# Estimates from a network trained on simulations for known or invented materials

Calculations on Fd-3m LaRh2(100) on Fm-3m K2S(111) with ML-r2SCAN+rVV10 (remark: this method failed a lab check) yield a work of separation of 0.93 J/m².
Calculations on a Pm-3m Ti3AlC(100)/Pm-3n Nb3Sn(100) junction with ML-r2SCAN+rVV10 (remark: this method failed a lab check) yield a work of separation of 3.81 J/m².
Calculations on a P42/mnm TiO2(100)/P4/mmm MnPt(110) junction with ML-r2SCAN+rVV10 (remark: this method failed a lab check) yield a work of separation of 1.38 J/m².
Calculations on a Fm-3m Ag(110)/P63/mmc MoSe2(0001) junction with ML-r2SCAN+rVV10 (remark: this method failed a lab check) yield a work of separation of 0.77 J/m².
With ML-r2SCAN+rVV10, we obtain for a Pm-3m ThRh3(100)/P63mc AlN(11-20) junction (remark: this method failed a lab check) a work of separation of 2.94 J/m².
Calculations on a Fm-3m ThSe(100)/F-43m GaSb(110) junction with ML-r2SCAN+rVV10 (remark: this method failed a lab check) yield a work of separation of 1.15 J/m².
With ML-r2SCAN+rVV10, we obtain for a P63/mmc Cd(0001)/R-3 ZnTiO3(0001) junction (remark: this method failed a lab check) a work of separation of 0.80 J/m².
Calculations on R-3m Ba3Nb2O8(01-12) on Ia-3 Ho2O3(110) with ML-r2SCAN+rVV10 (remark: this method failed a lab check) yield a work of separation of 1.35 J/m².
Calculations on Fd-3m MgCu2(111) on P42/mbc PdSe(110) with ML-r2SCAN+rVV10 (remark: this method failed a lab check) yield a work of separation of 2.22 J/m².
Calculations on a P4/nmm NdSF(001)/R-3m Ba3Nb2O8(0001) junction with ML-r2SCAN+rVV10 (remark: this method failed a lab check) yield a work of separation of 0.25 J/m².
With ML-r2SCAN+rVV10, we obtain for a P42/mnm GeO2(110)/P4mm PbZrO3(100) junction (remark: this method failed a lab check) a work of separation of 1.37 J/m².
Calculations on a Fm-3m Co2FeAl(100)/Pca21 HfO2(100) junction with ML-r2SCAN+rVV10 (remark: this method failed a lab check) yield a work of separation of 2.15 J/m².
With ML-r2SCAN+rVV10, we obtain for a Fm-3m TiC(100)/P6/mmm ZrB2(0001) junction (remark: this method failed a lab check) a work of separation of 3.75 J/m².
Calculations on P4/mmm TiAlN2(001) [rock salt (100)] on Pnnm FeAs2(101), fit 2 with ML-r2SCAN+rVV10 (remark: this method failed a lab check) yield a work of separation of 2.43 J/m².
With ML-r2SCAN+rVV10, we obtain for a P63/mmc Hf(10-11)/P6/mmm NbAu2(10-10) junction (remark: this method failed a lab check) a work of separation of 4.67 J/m².
Calculations on I4/mmm Gd2BiO2(103) on I-42d CuAlSe2(103) with ML-r2SCAN+rVV10 (remark: this method failed a lab check) yield a work of separation of 1.14 J/m².